Estimates, from a fitted model

Columns: ML-estimated lattice parameter c [Å]; ML-estimated thermal conductivity κ [W/(m K)]
P4/nmm BCuSb2: 9.8 27.9
Tb5CoSn3 (P63/mcm, no. 193): 5.7 2.04
K2PdI6 (I4/mmm, no. 139): 10.0 0.69
CaHOF (P63mc, no. 186): 8.3 6.3
P31c Rb2CdI4: 11.5 0.447
B2Ni2RhC (I4/mmm, no. 139): 8.2 19.7
Zn4InFeS7 (P63/mmc, no. 194): 12.7 2.33
P63mc Ca4Sm4Zn3PtO15: 6.8 1.61
DyMnAl (P63/mmc, no. 194): 6.7 3.21
Gd1.96La0.04Sb (I4/mmm, no. 139): 12.6 4.75
RbRh2S3 (R-3m, no. 166): 14.9 3.92
KNb2AgSe4 (I-42d, no. 122): 13.4 0.93
KCr0.86Fe0.14F4 (P-62m, no. 189): 7.4 2.07
P42/nmc SbS: 13.5 1.69
lithium hexafluorostannate (Li2SnF6) (P321, no. 150): 5.5 3.96
Sm1.9Yb0.1Ni1.93Cd (P4/mbm, no. 127): 4.40 15.2
AgCdCoF6 (P-31c, no. 163): 8.4 1.59
K3Ru2Br8 (P3121, no. 152): 10.4 0.67
BaCd2As1.79N0.21 (I4/mmm, no. 139): 11.5 1.97
CuH5SC4F3O3 (R-3, no. 148): 10.8 1.72
Si0.92Ge0.08O2 (P63/mmc, no. 194): 10.7 5.4
La0.02Nd0.98Li2Si2 (I4/mmm, no. 139): 10.0 19.2
Tl2RuF6 (P-3m1, no. 164): 5.3 0.99
P63/mmc PrBe3P3: 15.2 6.1